All values below are estimates from a machine-learned model of what the named method would give, not calculations or measurements. Some random noise has been added.

The complex binding energy (sum of the two neutral formation energies minus that of the neutral pair) obtained with ML-predicted HSE06 hybrid DFT for an extra copper atom on the monolayer as a nearest neighbour of rhenium on the Mo sublattice in molybdenum diselenide monolayer is about 1.0 eV.
Applied to an extra tantalum atom between lattice sites at the diplatinum silicide/silicon (111) interface (remark: an idealized interface), ML-predicted r2SCAN meta-GGA gives the dopant segregation energy (best interface site relative to the semiconductor interior, negative if the interface is preferred) as -2.05 eV.
System: the Au(Si)-Mn(Ge) associate in zincblende Si₀.₅Ge₀.₅ (ordered alloy); functional: ML-predicted HSE06 hybrid DFT; binding energy (positive if they attract) (between neutral defects): about 0.4 eV.
The complex binding energy for neutral defects (> 0 is attractive) for the complex formed by H in an interstitial position and Ta in an interstitial position in 2H-WSe$_2$, according to ML-predicted HSE06 hybrid DFT, is 2.5 eV.
For a cadmium substitutional on germanium adjacent to a gold interstitial defect in zinc-blende Si$_{0.5}$Ge$_{0.5}$ (No. 216, ordered alloy), the pairing energy for neutral defects (positive means attraction) at the ML-predicted HSE06 hybrid DFT level of theory is about 1.6 eV.
